Within ML-r²SCAN+U, the (100) surface of BaMn2Fe2CuTe4O16 (C2/c) (from the bulk band edges) is found to have a VBM depth below vacuum of 4.9 eV. Rb2B2Se7 (C2/c) was studied in ML-r²SCAN, where its elastic shear modulus equals 8 GPa.